BaGe6 on GaN(0001) | ML-r2SCAN with HSE06 band edges (remark: this method failed a lab check) | electron barrier: 0.25 eV
β-(Al<sub>0.375</sub>Ga<sub>0.625</sub>)<sub>2</sub>O<sub>3</sub>/β-Al<sub>0.75</sub>In<sub>0.5</sub>Ga<sub>0.75</sub>O<sub>3</sub> interface (substrate: β-AlGaO<sub>3</sub>(010)) | an ML model of a dielectric-dependent hybrid with spin–orbit coupling (remark: this method failed a lab check) | hole barrier from the first layer into the second: -0.10 eV
double perovskite lanthanum magnesium titanate | ML-hybrid DFT (HSE06) | electronic permittivity: 4.48
AlAs(001) covered by TiC | ML-DFT (r2SCAN) | interface energy: 0.96 J/m²
W(110) in contact with LaScO<sub>3</sub>(010) | ML-r2SCAN+rVV10 (remark: this method failed a lab check) | work of separation: 1.84 J/m²
intermetallic PdPtBe<sub>4</sub>(100) (P-42<sub>1</sub>m, No. 113) | ML-DFT (r2SCAN) | surface energy: 2.02 J/m²
Ca(111) in contact with C-terminated Ti<sub>3</sub>AlC(001) | ML-r2SCAN+rVV10 (remark: this method failed a lab check) | work of separation: 1.82 J/m²
intermetallic HfCoZn<sub>11</sub> (C2/m, No. 12) | ML-DFT-PBEsol | shear modulus: 61 GPa
ScTi<sub>3</sub>C<sub>3</sub>N (P4/nmm, No. 129) | ML-DFT (r2SCAN) | shear modulus: 184 GPa
Mn<sub>2</sub>InCr<sub>3</sub>S<sub>8</sub> (manganese indium chromium sulfide) (P4/mmm, No. 123) | ML-r2SCAN and HSE06 | static dielectric constant: 10.4
HfS (hafnium monosulfide) (P-6m2, No. 187), (11-20) face | ML-DFT (r2SCAN) | work function: 3.52 eV
TiBi2CO7 (P-1), interstitial O | an ML model of the study of a defect (r2SCAN, against HSE06's band edges) (remark: further charges may be stable) | defect's formation energy in mid-gap, under the growth that favours it: 1.52 eV
amorphous Si49Y42Al9 oxynitride with 34% N | an ML model of a learned potential | density: 3.94 g/cm³
Sr<sub>3</sub>Al<sub>2</sub>N<sub>4</sub> (strontium aluminum nitride) (Pnma, No. 62) | ML-r2SCANh | static dielectric constant: 18.3
amorphous HfO<sub>2</sub> with a crystalline W<sub>3</sub>MoN<sub>4</sub> metal gate | ML-DFT (r2SCAN) (remark: a learned potential made the glass; this method failed a lab check) | effective work function: 4.78 eV
Mg3B7O13Cl (F-43c) | ML-DFT (r2SCAN) | formation energy: -2.72 eV per atom